FeNb on top of amorphous SiO2
functional: ML-r²SCAN
remark: a learned potential made the glass
unrelaxed work of separation: 1.98 J/m²

B3MgO(211) slab (space group Pm-3m)
functional: ML-r²SCAN
work function: 4.12 eV